Au₄Pt₄Pd₆Th₆Li₅ [P3m1, #156]
functional: ML-r2SCAN
shear modulus of elasticity: 30 GPa